Estimates for ideal, clean interfaces

ML-r2SCAN+rVV10 predicts that Td-TaIrTe4(001)/rhombohedral Ba3Nb2O8(01-12) (remark: this method failed a lab check: work of separation) has an ideal work of separation (W_sep) of 0.36 J/m^2.